Estimated by a model fitted to DFT

estimated r²SCAN+rVV10 predicts that a BaNb4O6 (100) (P4/mmm)/BaNb7O9 (001) (P4/mmm) stack has an interfacial work of separation of 3.22 J m-2. estimated r²SCAN+rVV10 predicts that a CuAu3 (100) (Pm-3m)/NbN (100) (Fm-3m) stack has an interfacial work of separation of 1.97 J m-2. estimated r²SCAN+rVV10 predicts that Fm-3m PbS(111) on I4/mmm Cs2HgO2(001) has an interfacial work of separation of 0.42 J m-2. estimated r²SCAN+rVV10 predicts that P63/mmc Zn(10-10) on F-43m YPtSb(110) (remark: this method failed a lab check: work of separation) has an interfacial work of separation of 1.53 J m-2. estimated r²SCAN+rVV10 gives a CaUO4 (01-12) (R-3m)/Sb2Te3 (0001) (R-3m) stack an interfacial work of separation of 0.24 J m-2. estimated r²SCAN+rVV10 gives a Ni3Sn4 (100) (C2/m)/TcP3 (100) (Pnma) stack (remark: this method failed a lab check: work of separation) an interfacial work of separation of 2.73 J m-2. estimated r²SCAN+rVV10 gives Sr (111)/Ti-terminated PbTiO3 (100) (remark: this method failed a lab check: a work of adhesion's change between two substrates) an interfacial work of separation of 2.31 J m-2. estimated r²SCAN+rVV10 predicts that a PtSi (011) (Pnma)/IrSi (011) (Pnma) stack has an interfacial work of separation of 3.71 J m-2. estimated r²SCAN+rVV10 gives a Co2MnGa (100) (Fm-3m)/WN (10-10) (P-6m2) stack an interfacial work of separation of 3.84 J m-2. estimated r²SCAN+rVV10 gives a Re (10-10) (P63/mmc)/SrZnO2 (001) (Pnma) stack (remark: this method failed a lab check: work of separation) an interfacial work of separation of 1.92 J m-2. estimated r²SCAN+rVV10 gives Ce (111)/TiSi-terminated Ti5Si3 (10−11) (remark: this method has passed no lab check, and failed one on pairs that react) an interfacial work of separation of 2.83 J m-2. estimated r²SCAN+rVV10 gives I4/mcm Fe2B(001) on Fddd RuAl2(101) (remark: this method failed a lab check: work of separation) an interfacial work of separation of 4.22 J m-2.